Surrogate-model predictions

hexagonal AlN(10-10) with a cubic Nb3Pt(100) overlayer by surrogate r2SCAN+rVV10 (remark: this method failed a lab check: work of separation) -> work of separation 3.62 J/m^2